| Compound | Symmetry | Case | Functional | Remark | Result |
|---|---|---|---|---|---|
| Cd$_3$Mg/amorphous SiO$_2$ interface | - | - | ML-r²SCAN | a learned potential made the glass; this method failed a lab check | effective work function 3.63 eV |
| Ca$_2$AuBr$_6$ | P2$_1$/c | V$_\text{Br}^{0}$ center, bromine-rich environment | ML-r2SCAN+rVV10 | - | formation energy 1.11 eV |
| RhRu$_5$Fe$_6$ | Immm | - | ML-r²SCAN | - | estimated band gap 0.00 eV |
| amorphous Hf59Si24Zr17 oxide | - | - | ML-r2SCAN+rVV10 | a learned potential made the glass | formation energy -3.52 eV/atom |
| ScFe$_2$Ga | Pmma | - | ML-r²SCAN | - | resistivity at 300 K 38.9 μΩ cm |
| Ca$_3$Ti$_2$VN$_6$ | P$\bar{1}$ | Vac$_\text{Ti}$ center | ML-HSE | further charges may be stable | transition level above valence band (0/-1) 0.86 eV |
| amorphous Al35In34Zn18Mg13 oxide | - | - | ML-r2SCAN+rVV10 | a learned potential made the glass | formation energy -2.39 eV/atom |
| amorphous SiO$_2$/HfO$_2$ with a dipole layer of Po oxide (10.9×10¹⁴ cations/cm²) | - | - | ML-r²SCAN | a learned potential made the glass; this method failed a lab check; the HfO2 is largely crystalline | threshold shift -0.844 V |
| Pt$_3$Sn (111)/corundum-type Ga$_2$O$_3$ (0001) | - | - | ML-r2SCAN+rVV10 | this method failed a lab check | work of separation 1.35 J/m² |
| Al$_{0.9375}$Ga$_{0.0625}$As$_{0.3125}$Sb$_{0.6875}$/InAs heterojunction, pseudomorphic on GaAs$_{0.375}$Sb$_{0.625}$(001) | - | - | ML-HSE06 with spin–orbit coupling | this method failed a lab check | hole barrier from the first layer into the second 0.07 eV |
| BaGe$_2$S$_5$ | Fd$\bar{3}$m | I$_\text{S}$ center | ML-r2SCAN+rVV10 with HSE06 band edges | further charges may be stable | transition level above valence band (+1/0) 2.13 eV |
| tetragonal FeNi (100)/rhombohedral InSe (0001) junction, lattice match 2 | - | - | ML-r2SCAN+rVV10 | this method failed a lab check | work of separation 1.40 J/m² |